Estimates, from a fitted model

# ML-estimated band gap [electronvolts]; ML-estimated bulk modulus K [GPa]
Fe₀.₅₈Cu₀.₄₂Cr₂S₄ is 0.71 89
BeSb is 0.67 71
CsBa₂Nb₁.₂As₁.₈O₁₀ is 3.70 50
Sr₀.₅Ta₀.₆Nb₀.₄O₃ is 3.48 125
Cu₀.₆₅Zn₀.₃₅SeO₃ (space group Pnma) is 2.83 43.7
Al₅RbZn₄Se₁₂ is 3.09 34.6
MgAg₂Te₂ is 1.24 46.3
Ce15Br8N25 is 1.97 96
Y₂MnNi₂PtO₉ is 1.47 174
NaY3Cu3Se8 is 1.21 51
CsMn₂Bi₃O₇ is 1.98 47.1
Zn0.59Cd0.41Se is 2.17 59
Cu2SiS3O10 is 3.47 35.9
TlSm(PS3)2 is 2.55 31.1
Rb2Y3ZrS3F9 is 4.19 56
Cs₂SnBr₂.₀₂Cl₃.₉₈ is 3.82 10.5
KYTe3O8 is 3.67 36.5
FeBr₂O₆ is 2.59 27.5
CuMn(ON)₄ is 2.39 29.3
Cs₃Tb₀.₈₄Sb₁.₁₆Br₉ is 2.67 14.3
In₂PbZnC₂S₈ is 2.38 28.1
HfSe₀.₁S₁.₉ is 1.82 39.1
Li₃FeCoAu₃O₉ is 1.66 104
Ca5Sn2As6 is 0.71 51